Estimates, from a fitted model

For each compound: ML-estimated Vickers hardness [GPa]; ML-estimated average atomic volume [Å³]; ML-estimated enthalpy of formation [eV/atom]; ML-estimated Debye θ [K]; ML-estimated temperature of fusion [K]
NaInP2S6 1.7 22.7 -0.65 222 926
Lu2ZnMoAs2O12 6.5 12.32 -2.37 374 1441
Pt3Au 1.4 15.34 0.04 224 1656
Sr5PdSi2 2.1 32.1 -0.51 220 1259
Zr3Ge (space group P4_2/n, tetragonal) 8 20.9 -0.64 300 2020
Al0.864Sn0.216Ta0.1Ti0.82 (space group P4/mmm, tetragonal) 5.2 16.93 -0.44 452 1754
BaLiYbS3 2.7 23.2 -2.17 272 1683
AlB4Mn3 12 8.70 -0.39 730 1799